## glassy Ti-Mg-La-O (cation ratio Ti:Mg:La = 49:41:10)
ML-r2SCAN+rVV10 results
remark: a learned potential made the glass
gravimetric density: 4.01 g/cm³